Machine-learning estimates for known or invented materials (not calculations):

With ML-r2SCAN+rVV10, we obtain for Fm-3m Li2O(111) grown on C2/m Al2O3(100) (remark: this method failed a lab check) an interface separation energy of 0.89 J/m².
Calculations on Cu4HfSe4 (I-42m) with ML-HSE06 yield a high-frequency dielectric constant of 7.13.
Calculations on R-3m Ba3P2O8(0001) contacted by P42/mnm IrO2(100) with ML-r2SCAN+rVV10 with HSE06 band edges (remark: this method failed a lab check) yield an electron injection barrier of 5.58 eV.
With ML-r2SCAN+rVV10, we obtain for a neutral N vacancy in C4H14Ga2N2Se5 (C2/c) (N-rich) a ΔEf of 2.46 eV.
With ML-r2SCAN, we obtain for Sc3NiAl3Sn2 (P-62m) a formation energy of -0.62 eV atom⁻¹.
With ML-r2SCAN with HSE06's shift, we obtain for non-crystalline Al0.63Ba0.37O1.315 (remark: a learned potential made the glass; this method failed a lab check) a predicted Eg (Tauc) of 5.18 eV.
Calculations on MgMnVCoF10 (P312) with ML-HSE06 yield a high-frequency dielectric constant of 2.30.
Calculations on Ba2SiSb2As2 (Fdd2) with ML-r2SCAN (remark: without LO-TO splitting) yield a highest optical phonon frequency at Γ of 384 cm^-1.
With ML-r2SCAN+rVV10 with HSE06 band edges, we obtain for CuZn(110) on ZnTiO3(10−14) (ilmenite structure) an electron injection barrier of 1.29 eV.
With ML-r2SCAN, we obtain for K2Zn4AsH7 (P21/m) an effective mass of holes of 1.09 m_e.
With ML-r2SCAN, we obtain for the La3Pd/amorphous Al2O3 interface, with 7 O/nm² at the interface (remark: a learned potential made the glass; this method failed a lab check) an effective work function (EWF) of 3.20 eV.
With ML-r2SCAN, we obtain for amorphous S63Y20Mg17 oxynitride with 36% N (remark: a learned potential made the glass) a predicted gap with tail states of 3.19 eV.
Calculations on the point defect F_{Sr} in Sr3Al2F12 (Ia-3d) with ML-r2SCAN with HSE06 band edges (remark: further charges may be stable) yield a transition level ε(1+/0) measured from the VBM of 1.35 eV.
With ML-r2SCAN, we obtain for ZrAl2Si (Im-3m) a predicted band gap Eg of 0.00 eV.
Calculations on the (10-10) Sc3Ti surface (P63/mmc) with ML-RPBE yield a RPBE-calculated oxygen adsorption energy ΔE_O* of -3.55 eV.
With ML-LDA, we obtain for Sc3Ti4SiAsSe9O (I4/m) a B0 of 71 GPa.